# Values estimated by a neural network for possibly hypothetical materials (not simulated directly)

Q: What does ML-r2SCAN and r2SCAN+rVV10 give for COSe (R3m, no. 160)?
A: The low-frequency dielectric constant is 3.64.

Q: What does ML-hybrid DFT (HSE06) give for CaLa2NiIr2O9 (P21/c)?
A: The low-frequency dielectric constant is 20.0.

Q: What does ML-DFT (r2SCAN) give for a single Pt ↔ Zn site swap in Zn2Pt10SeO (P4/mmm, no. 123) (charge: 0)?
A: The energy cost of swapping two nearby atoms is 0.38 eV.

Q: What does ML-r2SCAN with HSE06 band edges give for ZrPt3 on a GaN(10-10) substrate (remark: this method failed a lab check)?
A: The φBn is 1.10 eV.

Q: What does ML-DFT (r2SCAN) give for a-Co-Hf-B (18 at.% Hf and 13 at.% B, balance Co) (remark: a learned potential made the glass; the modulus is about 15% above a fully relaxed glass's)?
A: The Young's modulus is 155 GPa.

Task: estimate the ML-r2SCANh result for Hf2O(PO4)2 (C2/m).
Answer: ε∞ 3.00

Q: What does ML-r2SCAN+rVV10 give for the (10-1) surface plane of C12H11BrN2O (P-1, no. 2) (from the bulk band edges)?
A: The ionization potential (IP) is 5.45 eV.

Task: estimate the ML model of a learned potential result for amorphous Si61Al31Sc8 oxynitride with 24% N.
Answer: mass per unit volume 2.72 g/cc